Within ML-r2SCAN, La<sub>2</sub>Mg<sub>2</sub>Zn (space group C2/c, no. 15) is found to have a plasmonic quality factor −ε<sub>1</sub>/ε<sub>2</sub> at 633 nm of 0.47. Zr<sub>2</sub>TiIn<sub>3</sub>Cu<sub>2</sub> (space group P4/mmm, no. 123) was studied in ML-r2SCAN, where its plasmonic quality factor −ε<sub>1</sub>/ε<sub>2</sub> at 633 nm equals 0.00. MgPt7Ge2 (space group I4/mmm) was studied in ML-r2SCAN, where its plasmonic quality factor −ε<sub>1</sub>/ε<sub>2</sub> at 633 nm equals 0.21. Within ML-r2SCAN, Mn<sub>2</sub>GeSn (space group Pmmn, no. 59) is found to have a plasmonic quality factor −ε<sub>1</sub>/ε<sub>2</sub> at 633 nm of 0.18. MgMnNiRh (space group F-43m, no. 216) was studied in ML-r2SCAN, where its plasmonic quality factor −ε<sub>1</sub>/ε<sub>2</sub> at 633 nm equals 0.29. MnAg<sub>6</sub>Sn (space group P4/mmm, no. 123) was studied in ML-r2SCAN, where its plasmonic quality factor −ε<sub>1</sub>/ε<sub>2</sub> at 633 nm equals 1.38. CaAu<sub>4</sub>Sn (space group C2/m, no. 12) was studied in ML-r2SCAN, where its plasmonic quality factor −ε<sub>1</sub>/ε<sub>2</sub> at 633 nm equals 0.80. Within ML-r2SCAN, SrMn<sub>2</sub>Ge (space group Pmma, no. 51) is found to have a plasmonic quality factor −ε<sub>1</sub>/ε<sub>2</sub> at 633 nm of 0.02. Within ML-r2SCAN, Cu<sub>2</sub>InGa<sub>8</sub> (space group C2/m, no. 12) is found to have a plasmonic quality factor −ε<sub>1</sub>/ε<sub>2</sub> at 633 nm of 0.85. Within ML-r2SCAN+rVV10, K2SnBi (space group Pbcm) is found to have a plasmonic quality factor −ε<sub>1</sub>/ε<sub>2</sub> at 633 nm of 0.00. Ga<sub>2</sub>Co<sub>3</sub>Si<sub>6</sub>B<sub>4</sub>Pt (space group Pm, no. 6) was studied in ML-r2SCAN, where its plasmonic quality factor −ε<sub>1</sub>/ε<sub>2</sub> at 633 nm equals 0.03. ScMo<sub>3</sub> (space group Pm-3n, no. 223) was studied in ML-r2SCAN, where its plasmonic quality factor −ε<sub>1</sub>/ε<sub>2</sub> at 633 nm equals 0.25. Within ML-r2SCAN, Hf<sub>2</sub>RhCuGa<sub>4</sub> (space group P-4m2, no. 115) is found to have a plasmonic quality factor −ε<sub>1</sub>/ε<sub>2</sub> at 633 nm of 0.07. Within ML-r2SCAN, ScZn<sub>2</sub> (space group Cmcm, no. 63) is found to have a plasmonic quality factor −ε<sub>1</sub>/ε<sub>2</sub> at 633 nm of 0.43. Sr<sub>2</sub>Zn<sub>5</sub>In<sub>4</sub>Pd<sub>7</sub> (space group P4<sub>2</sub>/nmc, no. 137) was studied in ML-r2SCAN, where its plasmonic quality factor −ε<sub>1</sub>/ε<sub>2</sub> at 633 nm equals 1.03. Te2Au6S (space group Pnma) was studied in ML-r2SCAN, where its plasmonic quality factor −ε<sub>1</sub>/ε<sub>2</sub> at 633 nm equals 0.01. Within ML-r2SCAN, Cu4Au3Pd (space group Immm) is found to have a plasmonic quality factor −ε<sub>1</sub>/ε<sub>2</sub> at 633 nm of 0.84. MgAl<sub>12</sub>CoSn<sub>7</sub>Sb<sub>3</sub> (space group C2/m, no. 12) was studied in ML-r2SCAN, where its plasmonic quality factor −ε<sub>1</sub>/ε<sub>2</sub> at 633 nm equals 0.05. Cr2Al (space group P-3m1) was studied in ML-r2SCAN, where its plasmonic quality factor −ε<sub>1</sub>/ε<sub>2</sub> at 633 nm equals 0.01. Hf<sub>3</sub>Pd<sub>7</sub>Ge<sub>4</sub> (space group C2/m, no. 12) was studied in ML-r2SCAN, where its plasmonic quality factor −ε<sub>1</sub>/ε<sub>2</sub> at 633 nm equals 0.01. OMgPtGa (space group F-43m, no. 216) was studied in ML-r2SCAN, where its plasmonic quality factor −ε<sub>1</sub>/ε<sub>2</sub> at 633 nm equals 0.47. Within ML-r2SCAN, Al4CuAg10Ir (space group I4/mmm) is found to have a plasmonic quality factor −ε<sub>1</sub>/ε<sub>2</sub> at 633 nm of 0.91. FeRhCoCu (space group F-43m, no. 216) was studied in ML-r2SCAN, where its plasmonic quality factor −ε<sub>1</sub>/ε<sub>2</sub> at 633 nm equals 0.20. Within ML-r2SCAN, Ca<sub>6</sub>Hf<sub>2</sub>MgZn<sub>14</sub>Pt<sub>8</sub> (space group P2<sub>1</sub>/m, no. 11) is found to have a plasmonic quality factor −ε<sub>1</sub>/ε<sub>2</sub> at 633 nm of 0.50. Within ML-r2SCAN, CeMg<sub>6</sub>Zn<sub>7</sub>Co (space group P1, no. 1) is found to have a plasmonic quality factor −ε<sub>1</sub>/ε<sub>2</sub> at 633 nm of 0.53. Within ML-r2SCAN, Pt9AgGa2 (space group P4/mmm) is found to have a plasmonic quality factor −ε<sub>1</sub>/ε<sub>2</sub> at 633 nm of 0.16. Within ML-r2SCAN, Mg2Rh3B2 (space group Cmmm) is found to have a plasmonic quality factor −ε<sub>1</sub>/ε<sub>2</sub> at 633 nm of 0.15. Within ML-r2SCAN, Ho2Pu3Ir6 (space group C2/m) is found to have a plasmonic quality factor −ε<sub>1</sub>/ε<sub>2</sub> at 633 nm of 0.05. CaYMgAl (space group F-43m, no. 216) was studied in ML-r2SCAN, where its plasmonic quality factor −ε<sub>1</sub>/ε<sub>2</sub> at 633 nm equals 0.04. ZrPd<sub>4</sub>P<sub>2</sub> (space group P4<sub>2</sub>/mnm, no. 136) was studied in ML-r2SCAN, where its plasmonic quality factor −ε<sub>1</sub>/ε<sub>2</sub> at 633 nm equals 0.19. Within ML-r2SCAN, SNiCu2 (space group I-4m2) is found to have a plasmonic quality factor −ε<sub>1</sub>/ε<sub>2</sub> at 633 nm of 0.12. Within ML-r2SCAN, NbTiC (space group P3m1, no. 156) is found to have a plasmonic quality factor −ε<sub>1</sub>/ε<sub>2</sub> at 633 nm of 0.00.